Predictions of a model fitted to DFT for possibly hypothetical materials (not first-principles results).

We ran ML-DFT-r2SCAN on tetragonal Ca2BF2 (space group #123) and found that its reflectance (650 nm) is 35 %. We ran ML-DFT-r2SCAN on SrMg3Sc4Sn8Pd (space group P-1) and found that its reflectance (650 nm) is 56 %. We ran ML-DFT-r2SCAN on orthorhombic TaNb6Ir (space group #65) and found that its reflectance (650 nm) is 66 %. When tetragonal TmCr2Si2 (space group #123) is calculated with ML-DFT-r2SCAN, the reflectance (650 nm) is 50 %. We ran ML-DFT-r2SCAN on tetragonal BaAuGa3 (space group #119) and found that its reflectance (650 nm) is 58 %. We ran ML-DFT-r2SCAN on hexagonal ZrPdZn (space group #189) and found that its reflectance (650 nm) is 56 %. When tetragonal Sr2Pd3PtIn4 (space group #115) is calculated with ML-DFT-r2SCAN, the reflectance (650 nm) is 73 %. When orthorhombic Tb3MoSb (space group #63) is calculated with ML-DFT-r2SCAN, the reflectance (650 nm) is 50 %. We ran ML-DFT-r2SCAN on orthorhombic Ca2RhB10 (space group #55) and found that its reflectance (650 nm) is 39 %. We ran ML-DFT-r2SCAN on BaCu4Ge2 (space group Cmmm) and found that its reflectance (650 nm) is 52 %. We ran ML-DFT-r2SCAN on rhombohedral CrNdSe2 (space group #166) and found that its reflectance (650 nm) is 26 %. We ran ML-DFT-r2SCAN on tetragonal CaNi2LaB (space group #123) and found that its reflectance (650 nm) is 52 %. We ran ML-DFT-r2SCAN on orthorhombic Au2Ga (space group #71) and found that its reflectance (650 nm) is 74 %. We ran ML-r²SCAN+rVV10 on rhombohedral YCuAlP (space group #160) and found that its reflectance (650 nm) is 44 %. We ran ML-DFT-r2SCAN on orthorhombic Y2Ru2In (space group #71) and found that its reflectance (650 nm) is 55 %. When tetragonal CaNiAs2 (space group #139) is calculated with ML-r²SCAN+rVV10, the reflectance (650 nm) is 66 %. We ran ML-DFT-r2SCAN on orthorhombic V3N (space group #59) and found that its reflectance (650 nm) is 59 %. We ran ML-r²SCAN+rVV10 on monoclinic ZnSb2As2 (space group #12) and found that its reflectance (650 nm) is 53 %. We ran ML-DFT-r2SCAN on triclinic Ca7VInRu9Pt14 (space group #1) and found that its reflectance (650 nm) is 64 %. We ran ML-DFT-r2SCAN on rhombohedral PdBa2Au (space group #166) and found that its reflectance (650 nm) is 45 %. We ran ML-DFT-r2SCAN on orthorhombic RhAu2Cd6 (space group #71) and found that its reflectance (650 nm) is 66 %. When orthorhombic SrLaSc2Cu4Pt8 (space group #51) is calculated with ML-DFT-r2SCAN, the reflectance (650 nm) is 59 %. When tetragonal ScCo3Al2 (space group #123) is calculated with ML-DFT-r2SCAN, the reflectance (650 nm) is 50 %. When Y6Th2NS3 (space group C2/m) is calculated with ML-DFT-r2SCAN, the reflectance (650 nm) is 52 %.